# Estimates from a network trained on simulations for possibly hypothetical materials (not simulated directly)

Ba1 Ca2 F16 Mg1 S2 Se2 (P1) | ML-r2SCAN meta-GGA | effective hole mass for density of states calculations 13.7 m_0
Na2 Re3 Se6 (C2/c) | ML-r2SCAN meta-GGA | effective hole mass for density of states calculations 2.44 m_0
RbZn6P4I3O24 (P21212) | ML-r2SCAN meta-GGA | effective hole mass for density of states calculations 9.0 m_0
InBrF2 (Cmcm) | ML-r2SCAN+U | effective hole mass for density of states calculations 4.9 m_0
rubidium perrhenate (Pmm2) | ML-r2SCAN meta-GGA | effective hole mass for density of states calculations 13.5 m_0
Br2 Cd1 Cl2 Cs2 (I4/mmm) | ML-r2SCAN+rVV10 | effective hole mass for density of states calculations 6.1 m_0
Cl2 Ni1 O6 Se2 Zr2 (P21/c) | ML-r2SCAN+U | effective hole mass for density of states calculations 5.4 m_0
F4 Ni1 Sr1 (Cmc21) | ML-r2SCAN+U | effective hole mass for density of states calculations 15.5 m_0
Br9 Nb2 Se4 Tl5 (Immm) | ML-r2SCAN+rVV10 | effective hole mass for density of states calculations 4.4 m_0
B12 Ba2 H21 Re1 (P63/mmc) | ML-r2SCAN meta-GGA | effective hole mass for density of states calculations 11.8 m_0
I2 K1 (Pnna) | ML-r2SCAN+rVV10 | effective hole mass for density of states calculations 4.3 m_0
C13H13HfY (P-1) | ML-r2SCAN+rVV10 | effective hole mass for density of states calculations 6.2 m_0
Cs2K4Sr2NbBr13 (P-1) | ML-r2SCAN+rVV10 | effective hole mass for density of states calculations 10.2 m_0
Al1 Cr1 F1 O4 (P4/n) | ML-r2SCAN meta-GGA | effective hole mass for density of states calculations 6.1 m_0
Cl6 Cs1 Mg1 Rh1 (P312) | ML-r2SCAN+rVV10 | effective hole mass for density of states calculations 13.6 m_0
K1 Pu2 Rb3 Se6 (C2/m) | ML-r2SCAN+rVV10 | effective hole mass for density of states calculations 3.34 m_0
CuSe4S2I2 (P-1) | ML-r2SCAN+rVV10 | effective hole mass for density of states calculations 3.90 m_0
Be1 Te2 Zn1 (Pmc21) | ML-r2SCAN+rVV10 | effective hole mass for density of states calculations 0.77 m_0
Cr1 O10 Sb2 Se2 (P-1) | ML-r2SCAN+U | effective hole mass for density of states calculations 10.1 m_0
Cd3 S1 Se4 Zn2 (Imm2) | ML-r2SCAN+rVV10 | effective hole mass for density of states calculations 1.26 m_0
Al1 Fe1 O4 Rh1 (P4122) | ML-r2SCAN+U | effective hole mass for density of states calculations 9.2 m_0
Nd4ThZrSe10 (Amm2) | ML-r2SCAN meta-GGA | effective hole mass for density of states calculations 0.97 m_0
Be2 Ca6 O27 Si8 Y2 (P42) | ML-r2SCAN meta-GGA | effective hole mass for density of states calculations 12.5 m_0
I8 K2 Sn3 (C2/m) | ML-r2SCAN+rVV10 | effective hole mass for density of states calculations 3.67 m_0